Machine-learning estimates, not calculations

Formula, Symmetry, Case, Functional, Remark, Result
zinc-blende ZnS, F-43m, Li on Zn's site next to N on S's site, ML-estimated HSE, -, association energy (isolated defects minus complex) for Fermi level in the middle of the gap -0.44 eV
2H-tungsten(IV) selenide, -, Mo–K complex (Mo_W–K_W), ML-HSE, shallow levels aren't counted, E(0/−) - E_VBM 0.46 eV
zinc blende Si0.5Ge0.5, -, "Sn–Au complex (Sn_Ge–Au_Si), long-range-ordered alloy", ML-estimated HSE, shallow levels aren't counted, E(0/−) - E_VBM 0.38 eV
diamond cubic Si, Fd-3m, Pt on Si's site next to interstitial Si, surrogate HSE, shallow levels aren't counted, E(2+/+) - E_VBM 0.23 eV
Y2O3, Ia-3, "Cl migration by the vacancy mechanism, bixbyite, on O's site, paired with a vacancy of O, charge +1", ML-predicted r²SCAN, -, migration barrier 2.67 eV
hexagonal germanium(IV) oxide, -, Ni–Al complex (Ni_Ge–Al_Ge), ML-estimated HSE, shallow levels aren't counted, E(2−/3−) - E_VBM 4.17 eV
β-gallium sesquioxide, C2/m, K–Fe complex (K_i–Fe_Ga), ML-estimated HSE, -, association energy (isolated defects minus complex) for (Fe_Ga-K_i)⁰ formed from Fe_Ga⁻ + K_i⁺ 0.7 eV
α-quartz SiO2, P3221, Br on O's site next to Mg on Si's site, ML-HSE, shallow levels aren't counted, E(0/−) - E_VBM 2.61 eV
MgO (magnesium monoxide), Fm-3m, Li–Ge complex (Li_Mg–Ge_Mg), estimated HSE, shallow levels aren't counted, E(+/−) - E_VBM 4.67 eV
cubic diindium trioxide, -, Be–As complex (Be_In–As_In), surrogate HSE, -, association energy (isolated defects minus complex) for neutral defects 1.92 eV
wurtzite ZnO, P63mc, Hf on Zn's site next to interstitial Ni, surrogate HSE, -, association energy (isolated defects minus complex) for (Hf_Zn-Ni_i)⁴⁺ formed from Hf_Zn²⁺ + Ni_i²⁺ -1.9 eV
zinc blende ZnSe, F-43m, Ge–As complex (Ge_Zn–As_Zn), surrogate HSE, -, association energy (isolated defects minus complex) for Fermi level in the middle of the gap 0.05 eV
AlAs, F-43m, "He migration by the interstitial mechanism, zinc-blende, charge 0", ML-estimated HSE, -, migration barrier 0.92 eV
tetragonal zirconium(IV) oxide, -, "Au diffusing interstitially, q = +2", surrogate r²SCAN, -, migration barrier 1.86 eV
cubic gallium monoarsenide, -, vacancy–Se complex (V_Ga–Se_As), ML-estimated HSE, -, association energy (isolated defects minus complex) for neutral defects 2.01 eV
HfO2, Pca21, Sc on Hf's site next to interstitial F, estimated HSE, -, association energy (isolated defects minus complex) for neutral defects 0.97 eV